Machine-learning estimates, not calculations

{"compound": "I4/mmm TiAl3(001) on P63/mmc Lu(10-10)", "method": "ML-estimated r²SCAN+rVV10", "work of separation [J m-2]": 3.1}